Estimated by a model fitted to DFT

crystal, theory, remark, work of separation [J/m²]
R32 Ni3Se2(01-12) on I4/mmm Bi2O2Se(103), ML-estimated r2SCAN+rVV10, this method failed a lab check: work of separation, 0.5
Ti3InN(100) [Pm-3m] grown on antimony selenide (101) [Pnma], ML-estimated r2SCAN+rVV10, this method failed a lab check: work of separation, 2.1
cadmium tin arsenide (110) [I-42d] grown on zinc chloride (010) [Pna2_1], ML-estimated r2SCAN+rVV10, -, 0.6
yttrium dodecaboride (100) [Fm-3m] grown on niobium(110) [Im-3m], ML-estimated r2SCAN+rVV10, -, 4.8
tin sesquisulfide (001) [Pnma] grown on tin selenide (100) [Pnma], ML-estimated r2SCAN+rVV10, -, 0.3
niobium tetratelluride (111) [P4/mcc] grown on ditantalum nitride (0001) [P-31m], ML-estimated r2SCAN+rVV10, -, 3
Pm-3m TlCl(100) on P-1 HfZrO4(001) [baddeleyite (001)], ML-estimated r2SCAN+rVV10, -, 0.4
Nb3Pt(111) [Pm-3n] grown on MgCu2(111) [Fd-3m], ML-estimated r2SCAN+rVV10, -, 3.5
nickel(001) deposited on B-terminated rhenium diboride (0001), ML-estimated r2SCAN+rVV10, "this method has passed no lab check, and failed one on pairs that react", 4.5
Ta2GaC(0001) [P6_3/mmc] grown on nickel arsenide (10-11) [P6_3/mmc], ML-estimated r2SCAN+rVV10, -, 4.1
Y4C5(110) [Pbam] grown on lithium(100) [Im-3m], ML-estimated r2SCAN+rVV10, -, 1.4
C2/m TaSb2(10-1) on P6/mmm ThNi2(0001), ML-estimated r2SCAN+rVV10, -, 2.5
barium germanate (001) [P2_12_12_1] grown on nickel oxide (100) [Fm-3m], ML-estimated r2SCAN+rVV10, -, 0.9
potassium auride oxide (100) [Pm-3m] grown on red lead (100) [Pbam], ML-estimated r2SCAN+rVV10, -, 0.8
beryllium(0001) deposited on aluminum nitride (11−20), ML-estimated r2SCAN+rVV10, this method failed its lab check, 1.8
Pt3Si(11-1) [C2/m] grown on thallium(I) oxide (0001) [R-3m], ML-estimated r2SCAN+rVV10, this method failed a lab check: work of separation, 1.2
copper(001) deposited on molybdenum diboride (01−12), ML-estimated r2SCAN+rVV10, "this method has passed no lab check, and failed one on pairs that react", 3.4
V2GaC(0001) [P6_3/mmc] grown on potassium(100) [Im-3m], ML-estimated r2SCAN+rVV10, -, 0.9
zirconia(110) [P2_1/c] grown on zirconium disulfide (0001) [P-3m1], ML-estimated r2SCAN+rVV10, -, 0.5
indium(110) [I4/mmm] grown on bismuth vanadate (11-1) [C2/c], ML-estimated r2SCAN+rVV10, this method failed a lab check: work of separation, 0.6
lanthanum yttrium oxide (100) [Pnma] grown on thorium tetrachloride (101) [I4_1/amd], ML-estimated r2SCAN+rVV10, -, 1.3
potassium(110) deposited on Ti-terminated pentatitanium trisilicide (10−11), ML-estimated r2SCAN+rVV10, "this method has passed no lab check, and failed one on pairs that react", 0.9
P63/mmc Mg(0001) on Fd-3m Bi2Ir2O7(111), ML-estimated r2SCAN+rVV10, -, 3.2
I4/m Hf5Te4(110) on Fd-3m LuRh2(110), ML-estimated r2SCAN+rVV10, -, 2.3